Surrogate-model predictions

ML-predicted r²SCAN+rVV10 predicts that P2₁/m MoTe₂(001) covered by P6₃/mmc Nb₂AlC(101̄0) has a work of separation of 1.01 J/m².

ML-predicted r²SCAN+rVV10 gives Fm3̄m Ag(111) covered by P6̄m2 MoC(101̄0) a work of separation of 2.49 J/m².

ML-predicted r²SCAN+rVV10 predicts that Fm3̄m Al(110) covered by Pm3̄m BaMoO₃(100) has a work of separation of 1.88 J/m².

ML-predicted r²SCAN+rVV10 gives Pnma Cr₃C₂(100) covered by R32 Ni₃S₂(101̄1) a work of separation of 3.26 J/m².

ML-predicted r²SCAN+rVV10 gives R3̄m MgCN₂(011̄2) covered by P4₂/mnm GeO₂(110) a work of separation of 0.73 J/m².

ML-predicted r²SCAN+rVV10 gives Cu3Au(111) on YF3(001) (β-YF3 structure) (remark: this method failed a lab check: a work of adhesion's change between two substrates) a work of separation of 0.65 J/m².

ML-predicted r²SCAN+rVV10 predicts that Cmcm ScSi(111) on I4/m Ta4N5(100) has a work of separation of 2.32 J/m².

ML-predicted r²SCAN+rVV10 predicts that P6₃/mmc MoTe₂(0001) covered by Pm3̄m NbRh₃(111) (remark: this method failed a lab check: work of separation) has a work of separation of 1.68 J/m².

ML-predicted r²SCAN+rVV10 gives Cmcm BaPdS₂(010) covered by Immm Nb₃B₄(001) (remark: this method failed a lab check: work of separation) a work of separation of 2.15 J/m².

ML-predicted r²SCAN+rVV10 predicts that Fm3̄m NaCl(100) covered by Pm3̄m TaIr₃(111) (remark: this method failed a lab check: work of separation) has a work of separation of 0.44 J/m².

ML-predicted r²SCAN+rVV10 predicts that P6₃/mmc Ti(101̄1) covered by Pm3̄m FeCo(110) has a work of separation of 5.08 J/m².

ML-predicted r²SCAN+rVV10 gives P-3m1 HfTe2(0001) on P21/c NdCuS2(001) (remark: this method failed a lab check: work of separation) a work of separation of 0.3 J/m².

ML-predicted r²SCAN+rVV10 gives a Ca(111) coating on NiSi(011) (remark: this method has passed no lab check, and failed one on pairs that react) a work of separation of 2.65 J/m².

ML-predicted r²SCAN+rVV10 predicts that Im3̄m Mo(100) covered by P6₃/mmc ZrNi₃(101̄0) has a work of separation of 4.66 J/m².

ML-predicted r²SCAN+rVV10 gives I4/mcm RbN₃(101) covered by Fm3̄m TaC(100) (remark: this method failed a lab check: work of separation) a work of separation of 0.65 J/m².

ML-predicted r²SCAN+rVV10 gives F4̄3m CdSe(100) covered by I4̄2m Cu₂CdSiTe₄(001) a work of separation of 0.97 J/m².